Within ML-r²SCAN, Pt alloyed with Mn (T = 550 K) is found to have a ΔG_seg at grain boundaries of 0.09 eV. Within ML-r²SCAN+rVV10, non-crystalline 57ZrO₂-16.3Al₂O₃-26.7TiO₂ (mol%) (remark: a learned potential made the glass) is found to have an elastic modulus of 140 GPa. Within ML-r²SCAN+rVV10, Ba₂ZnGe₂S₇ [P4̄2₁m] is found to have a B0 of 41.4 GPa. Within ML-r²SCAN, Fe₃Si₄ [Immm] is found to have an average linear thermal expansion coefficient at 300 K of 8.2 ppm/K. SrMg₂As₂(0001) covered by Ba₂ZnN₂(101), lattice match 2 was studied in ML-r²SCAN+rVV10 with HSE06 band edges, where its VBM of Ba₂ZnN₂ relative to SrMg₂As₂ equals -0.51 eV. Within an ML model of a dielectric-dependent hybrid+SOC, a β-Al₁.₂₅In₀.₂₅Ga₀.₅O₃/β-Al₀.₇₅In₀.₅Y₀.₇₅O₃ heterostructure on a (010) β-Al₁.₂₅In₀.₅Ga₀.₂₅O₃ substrate (remark: this method failed a lab check) is found to have a CBM of β-Al₀.₇₅In₀.₅Y₀.₇₅O₃ relative to β-Al₁.₂₅In₀.₂₅Ga₀.₅O₃ of 0.39 eV. A (101̄1)-oriented surface of cadmium metaphosphate [P3̄1m] was studied in ML-RPBE, where its Cl adsorption energy (RPBE) equals 1.18 eV. the 6H-SiC(0001)–HfIr₃ interface was studied in ML-r²SCAN, where its interface energy per unit area equals 1.35 J m-2. Within ML-HSE, Sr₂F₅ [Fddd] is found to have a predicted electronic band gap of 2.91 eV. Within ML-GGA-PBEsol, tin ditelluride [P4/nmm] is found to have an electron-phonon resistivity at 300 K of 58 uOhm cm. Within ML-r²SCAN, non-crystalline 95.3SiO₂·4.7Al₂O₃ (remark: a learned potential made the glass) is found to have a formation energy of -2.92 eV per atom. Ni₂SiSe₄ [P3m1] was studied in ML-r²SCAN+rVV10, where its formation energy per atom equals -0.37 eV per atom. Within ML-RPBE, the (130) surface of MgTi4Ga6 [Cmcm] is found to have a C adsorption energy (RPBE) of 1.44 eV. Within ML-r²SCAN+U, PbCo₇F₁₆ [C2] is found to have an electron effective mass m* of 25.4 m₀. ScRh₂ [Fddd] was studied in ML-r²SCAN, where its electron-phonon resistivity at 300 K equals 38.9 uOhm cm. MgNiO [F4̄3m] was studied in ML-r²SCAN (remark: without LO-TO splitting), where its highest Γ-point phonon frequency equals 484 cm⁻¹.